# Values estimated by a neural network for real and hypothetical materials (not simulated directly)

Within ML-r2SCAN with HSE06 band edges, the interface between Hf and c-BN(001) (remark: this method failed a lab check) is found to have a Schottky barrier to the conduction band of 3.15 eV.